Estimates, from a fitted model

Columns: ML-estimated high-frequency dielectric constant; ML-estimated band-gap energy [electronvolts]; ML-estimated thermal conductivity [W/(cm K)]; ML-estimated polycrystalline bulk modulus [GPa]
SnCl4 (tin chloride) [C2/c, no. 15]: 2.92, 4.61, 0.0118, 8.1
TlHoSe2 (thallium holmium selenide): 7.8, 1.50, 0.0110, 42.8
Al0.63In0.37N (aluminum indium nitride): 4.81, 3.35, 0.212, 174
MnP2 (manganese phosphide): 18.1, 0.38, 0.136, 137
Mg0.87Zn0.13O (magnesium zinc oxide): 3.12, 6.56, 0.092, 159
K3Ru2Br9 (potassium ruthenium bromide): 4.33, 1.58, 0.0067, 15.3
ZnN (zinc nitride): 7.7, 1.60, 0.082, 134
KFeAg3Cl6 (potassium iron silver chloride): 3.56, 2.67, 0.00451, 25.6
Ti2AuBr7 (titanium gold bromide): 4.65, 1.63, 0.0068, 12.2
Nb3IO7: 5.4, 2.17, 0.0242, 80
GaH12Zr3N: 5.7, 2.77, 0.0360, 67
Tm2Te3: 9.3, 1.09, 0.0153, 40.6
SrCl1.5F0.5 [Fm-3m, no. 225]: 2.77, 7.74, 0.0179, 43.8
LaAs0.282N0.658 [Fm-3m, no. 225]: 12.1, 0.66, 0.0247, 96
intermetallic Ca2.67Er1.33Bi3: 13.1, 0.18, 0.0151, 44.5
GeP2S6: 5.2, 2.78, 0.0284, 14.3
As0.08P0.92: 10.1, 0.46, 0.086, 26.3
La3Te3N: 8.0, 1.42, 0.0128, 40.7
FeLi0.03Ag0.97O2: 6.7, 1.87, 0.0447, 141
Cs6GaAs3 (cesium gallium arsenide): 6.8, 0.78, 0.00463, 18.0
La12Sr2Mg2O22 (lanthanum strontium magnesium oxide): 4.28, 5.08, 0.0189, 122
AlGa2N3 (aluminum gallium nitride): 4.73, 4.11, 0.327, 203
Hg3Se2Cl0.6H1.4: 6.8, 1.96, 0.00377, 25.3
Na2K4Ge6O15 [C2/c]: 2.57, 4.80, 0.0197, 48.2